{"formula": "BaCu2Al3", "sg": "No. 63", "xc": "ML-DFT (r2SCAN)", "mean interband ε″ (800–2500 nm)": 31.2}
{"formula": "NiTe6PdAu", "sg": "No. 162", "xc": "ML-DFT (r2SCAN)", "mean interband ε″ (800–2500 nm)": 65.5}
{"formula": "CrAl12", "sg": "I4/mmm", "xc": "ML-DFT (r2SCAN)", "mean interband ε″ (800–2500 nm)": 95.3}
{"formula": "Y2MgRh", "sg": "No. 62", "xc": "ML-DFT (r2SCAN)", "mean interband ε″ (800–2500 nm)": 40.0}
{"formula": "Sr3Au4Pd4", "sg": "No. 71", "xc": "ML-DFT (r2SCAN)", "mean interband ε″ (800–2500 nm)": 24.6}
{"formula": "Ti5AuAl2", "sg": "I4/mmm", "xc": "ML-DFT (r2SCAN)", "mean interband ε″ (800–2500 nm)": 42.8}
{"formula": "Ba2RhAu3Ga4", "sg": "No. 115", "xc": "ML-DFT (r2SCAN)", "mean interband ε″ (800–2500 nm)": 41.0}
{"formula": "Rh8P3Te3Se", "sg": "No. 166", "xc": "ML-r2SCAN+rVV10", "mean interband ε″ (800–2500 nm)": 30.9}
{"formula": "Ta3V2Ge3", "sg": "No. 193", "xc": "ML-DFT (r2SCAN)", "mean interband ε″ (800–2500 nm)": 37.9}
{"formula": "Zn2Co6Ni6PdPt", "sg": "No. 187", "xc": "ML-DFT (r2SCAN)", "mean interband ε″ (800–2500 nm)": 45.2}
{"formula": "LaIn3Rh2Au2", "sg": "No. 148", "xc": "ML-DFT (r2SCAN)", "mean interband ε″ (800–2500 nm)": 38.5}
{"formula": "HfPd4Al3", "sg": "R-3m", "xc": "ML-DFT (r2SCAN)", "mean interband ε″ (800–2500 nm)": 30.6}